Machine-learning estimates, not calculations

ScGe₂(010)/BiAlO₃(112̄0) was studied in estimated r2SCAN+rVV10 (remark: this method failed a lab check: work of separation), where its separation work equals 2.48 J/m².
Within estimated r2SCAN+rVV10, CuAu₃(111)/GdScO₃(110) (remark: this method failed a lab check: work of separation) is found to have a separation work of 1.08 J/m².